Estimated by a model fitted to DFT

Task: estimate the ML-r²SCAN+rVV10 result for Ca(111) bonded to Mg-terminated KMgF3(001) (remark: this method failed a lab check: a work of adhesion's change between two substrates).
Answer: reversible work per unit area to separate the interface into two free surfaces 0.4 J m-2

Task: estimate the ML-r²SCAN+rVV10 result for Cr(110) bonded to C-terminated Ti3AlC(111) (remark: this method has passed no lab check, and failed one on pairs that react).
Answer: reversible work per unit area to separate the interface into two free surfaces 4.7 J m-2